crystal, symmetry, case, functional, remark, result
SrZrN2, No. 187, "interstitial Ag, in the growth regime where the defect forms most readily", ML-r2SCAN with HSE06 band edges, further charges may be stable, formation energy ΔE_f with the Fermi level at the center of the bandgap 4.45 eV
ErAs contact on β-Ga2O3(-201), -, -, ML-r2SCAN with HSE06 band edges, this method failed a lab check; 4f levels left out, n-type barrier height -0.05 eV
CsLaGeSe4, No. 4, "neutral Se vacancy, Se-rich limit", ML-r2SCAN+rVV10, -, defect formation enthalpy ΔH_f 1.65 eV
Mo19Sn5B16, No. 115, -, ML-r2SCAN meta-GGA, -, bulk elastic modulus 231 GPa